Estimates for ideal, clean interfaces

| Formula | Method | Remark | Result |
|---|---|---|---|
| CuSe2(010) (Pnnm) on ScAlO3(001) (Pnma) | ML-predicted r2SCAN+rVV10 | this method failed a lab check: work of separation | work of separation per unit area 0.87 J/m2 |
| KSmS2(0001) (R-3m) on Ca2PI(0001) (R-3m) | ML-predicted r2SCAN+rVV10 | - | work of separation per unit area 0.21 J/m2 |
| Be(0001)–AlF3(10−10) interface | ML-predicted r2SCAN+rVV10 | this method failed a lab check: a work of adhesion's change between two substrates | interface separation energy 0.47 J/m2 |
| CoAl(110)–N-terminated Ta2N(−12−11) interface | ML-predicted r2SCAN+rVV10 | this method has passed no lab check, and failed one on pairs that react | interface separation energy 3.6 J/m2 |